Machine-learning estimates, not calculations

{"formula": "In0.5Ga0.5As, with In and Ga in alternate (001) planes (the real alloy is mostly random)", "case": "Ge on Ga's site next to a vacancy of Ga", "xc": "ML-predicted HSE06", "neutral-state association energy [eV]": 0.98}
{"formula": "zinc-blende GaP", "sg": "F-43m", "case": "single Be atom replacing Ga adjacent to one Zr atom in place of a host Ga atom", "xc": "surrogate HSE06", "binding energy (positive if they attract) (between neutral defects) [eV]": 2.27}
{"formula": "alpha-BeO", "case": "single B atom replacing Be directly beside Sb occupying one Be site", "xc": "surrogate HSE06", "binding energy of the +2 complex [eV]": -0.25}
{"formula": "monoclinic ZrO2", "case": "Hf_Zr substitution paired with a K atom at an interstitial site", "xc": "estimated HSE06", "Fermi-level-dependent binding energy at the conduction band's bottom [eV]": 0.11}
{"formula": "α-SnO", "case": "Hf_Sn substitution next to Y at a Sn site", "xc": "ML-estimated HSE06", "binding energy for E_F pinned at the valence band's top [eV]": 0.03}
{"formula": "wurtzite ZnO", "sg": "P63mc", "case": "complex of a lanthanum atom occupying a zinc site and nitrogen substituting for oxygen", "xc": "ML-predicted HSE06", "binding energy of the pair in charge state +3 [eV]": -0.38}
{"formula": "monoclinic HfO2", "case": "Co interstitial paired with a Fe atom at an interstitial site", "xc": "ML-predicted HSE06", "association energy for Co_i(+1) + Fe_i(+1) → Co_i–Fe_i(+2) [eV]": 0.05}
{"formula": "InGaZnO4", "sg": "P2/m", "case": "Be-on-In substitution paired with a single P atom replacing Ga at nearest-neighbour distance, an ordered alloy", "xc": "ML-predicted HSE06", "E_B (neutral) [eV]": 2.83}
{"formula": "hexagonal La2O3", "case": "complex of Re on the La site and a Sr_La substitution", "xc": "ML-HSE06", "complex binding energy for total charge +1 [eV]": 0.41}
{"formula": "silicon", "case": "nearest-neighbour pair of Al occupying one Si site and Cd at a site normally held by Si", "xc": "ML-HSE06", "complex binding energy with E_F at mid-gap [eV]": 0.73}
{"formula": "β-Ga2O3", "case": "Sn_Ga-Na_i complex", "xc": "estimated HSE06", "fixed-charge binding energy for Sn_Ga(+1) + Na_i(+1) + 2 e⁻ → Sn_Ga–Na_i(0) [eV]": -0.27}
{"formula": "zinc-blende InP", "case": "Be on In's site next to Li on In's site", "xc": "ML-predicted HSE06", "stabilization energy of the pair in Be_In(-1) + Li_In(-1) → Be_In–Li_In(-2) [eV]": -0.09}
{"formula": "bulk hexagonal BN", "case": "V_B-Fe_i pair", "xc": "surrogate HSE06", "neutral complex dissociation energy [eV]": 6.6}
{"formula": "rutile (titania)", "case": "nickel interstitial adjacent to the vanadium interstitial", "xc": "ML-estimated HSE06", "pair binding energy (positive if bound) for Ni_i⁺² + vanadium_i⁺³ → (Ni_i–vanadium_i)⁺⁵ [eV]": -0.06}
{"formula": "ZrSiO4", "sg": "I41/amd", "case": "aluminum substituting for zirconium paired with barium at a zirconium site", "xc": "ML-estimated HSE06", "charge-conserving binding energy for Al_Zr(-1) + Ba_Zr(0) → Al_Zr–Ba_Zr(-1) [eV]": 1.29}
{"formula": "rutile GeO2", "case": "Sb at a site normally held by Ge in the first coordination shell of one Na atom in place of a host Ge atom", "xc": "ML-HSE06", "defect-pair binding energy for Na_Ge(-2) + Sb_Ge(+1) → Na_Ge–Sb_Ge(-1) [eV]": 1}
{"formula": "bulk 2H-MoS2", "case": "nearest-neighbor pair of a Cu interstitial and a Mg_Mo substitution", "xc": "estimated HSE06", "pair binding energy at total charge -2 [eV]": 1.67}
{"formula": "θ-Al2O3", "case": "Si_Al substitutional defect with one B atom in place of a host Al atom as its nearest neighbour", "xc": "ML-estimated HSE06", "binding energy associated with B_Al(0) + Si_Al(+1) → B_Al–Si_Al(+1) [eV]": 0.07}
{"formula": "zinc-blende GaSb", "sg": "F-43m", "case": "sulfur on the antimony site next to a silicon atom occupying an antimony site", "xc": "surrogate HSE06", "fixed-charge binding energy for S_Sb(+1) + Si_Sb(-1) → S_Sb–Si_Sb(0) [eV]": 0.19}
{"formula": "zinc-blende SiGe", "sg": "F-43m", "case": "magnesium in place of one germanium atom next to oxygen on the germanium site, an ordered alloy", "xc": "estimated HSE06", "binding energy of the neutral pair [eV]": 2.1}
{"formula": "rutile SnO2", "sg": "P42/mnm", "case": "Co_i interstitial beside Ca on the Sn site", "xc": "estimated HSE06", "association energy for Ca_Sn(-2) + Co_i(+2) → Ca_Sn–Co_i(0) [eV]": 2.38}
{"formula": "α-quartz SiO2", "case": "interstitial chromium beside a C_Si substitution", "xc": "ML-HSE06", "binding energy evaluated at the valence band's top [eV]": 0.62}
{"formula": "cubic Sc2O3", "sg": "Ia-3", "case": "C on O's site next to Re on Sc's site", "xc": "ML-estimated HSE06", "fixed-charge binding energy (q = 0) [eV]": 2.68}
{"formula": "diamond", "case": "B_C-In_C complex", "xc": "ML-HSE06", "binding energy of the pair in charge state -1 [eV]": 0.28}